Estimated by a model fitted to DFT

Task: estimate the ML-predicted r2SCAN+rVV10 result for orthorhombic Cs2S3(110)/rhombohedral CdCl2(0001).
Answer: W_sep 0.19 J m-2

Task: estimate the ML-predicted r2SCAN+rVV10 result for P-3m1 BaMg2Bi2(10-11) on I4/mmm Ba2PbO4(112).
Answer: W_sep 1.31 J m-2